Machine-learning estimates for real and hypothetical materials (not first-principles results)

| Crystal | Functional | Remark | Electron barrier [eV] |
|---|---|---|---|
| AlGaN2(000-1)–titanium trialuminide interface | ML-r²SCAN with HSE06 band edges | this method failed a lab check | 1.26 |